Surrogate-model predictions

| compound | functional | remark | work of separation [J/m²] |
|---|---|---|---|
| P6̄m2 TaN (101̄1)/Fm3̄m Co₂FeAl (110) interface | ML-estimated r²SCAN+rVV10 | - | 4.19 |
| Pnma Sb₂Se₃ (100)/F4̄3m CdTe (110) interface | ML-estimated r²SCAN+rVV10 | - | 0.21 |
| Fm3̄m Al (111)/Cmcm ScSi (010) interface | ML-estimated r²SCAN+rVV10 | - | 1.86 |
| I4/mmm MoSi₂ (101)/P2₁/c Ba₂TiO₄ (010) interface | ML-estimated r²SCAN+rVV10 | this method failed a lab check: work of separation | 1.06 |
| R3̄c LaCuO₃ (101̄4)/P3̄m1 SrMg₂Sb₂ (101̄1) interface | ML-estimated r²SCAN+rVV10 | this method failed a lab check: work of separation | 1.64 |
| Pnma Ni2Si(100) on P6/mmm LaGa2(0001) | ML-estimated r²SCAN+rVV10 | - | 3.08 |
| R3̄m Bi₂Te₃ (0001)/Pnma GeSe (001) interface | ML-estimated r²SCAN+rVV10 | - | 0.23 |
| Fddd RuGa₂ (111)/P6₃/mmc WSe₂ (0001) interface | ML-estimated r²SCAN+rVV10 | - | 0.45 |
| Ta(110) on BeAl2O4(101) (olivine structure) | ML-estimated r²SCAN+rVV10 | this method failed a lab check: a work of adhesion's change between two substrates | 2.17 |
| P6₃/mmc Ho (0001)/P6̄m2 WC (101̄1) interface | ML-estimated r²SCAN+rVV10 | - | 3.82 |
| Cmcm TiSi₂ (001)/Pna2₁ BeSiN₂ (010) interface | ML-estimated r²SCAN+rVV10 | this method failed a lab check: work of separation | 1.81 |
| Im3̄m Na (111)/Fm3̄m CsF (100) interface | ML-estimated r²SCAN+rVV10 | this method failed a lab check: work of separation | 0.32 |